Surrogate-model predictions

Within ML-HSE06, the Pd_Si-O_i complex in silicon (remark: shallow levels aren't counted) is found to have a thermodynamic charge transition level (+1/0) from the valence band of 0.14 eV. The P_Zr-Cr_i pair in monoclinic ZrO2 [P21/c] was studied in ML-estimated HSE06 (remark: shallow levels aren't counted), where its position of the -2/-3 level above the VBM equals 4.84 eV. Within estimated HSE06, Y on Al's site next to interstitial C in wurtzite AlN [P63mc] (remark: shallow levels aren't counted) is found to have a 0/-1 ionization level above the VBM of 3.48 eV. Within ML-HSE06, the As-on-Si substitution as a nearest neighbour of a single F atom replacing O in sinoite (Si2N2O) (remark: shallow levels aren't counted) is found to have a location of ε(-2/-4) above the valence band edge of 6.48 eV. Within surrogate HSE06, P at a site normally held by Si in the first coordination shell of one N atom in an interstitial position in α-quartz SiO2 (remark: shallow levels aren't counted) is found to have a (+1/0) level measured from the valence band maximum of 2.09 eV. Within ML-HSE06, a single Hf vacancy and an extra Cu atom between lattice sites on neighbouring sites in baddeleyite-type HfO2 (remark: shallow levels aren't counted) is found to have an energy of the +2/+1 transition above the valence band top of 0.94 eV. Within ML-estimated HSE06, one Mo atom in place of a host Ga atom next to a single Al atom replacing Ga in wurtzite GaN (remark: shallow levels aren't counted) is found to have a (+2/+1) level measured from the valence band maximum of 1.52 eV. The complex formed by a vanadium interstitial defect and Ti at the In position in cubic In2O3 was studied in ML-predicted HSE06 hybrid DFT (remark: shallow levels aren't counted), where its (4+/3+) CTL above the VBM equals 1.75 eV.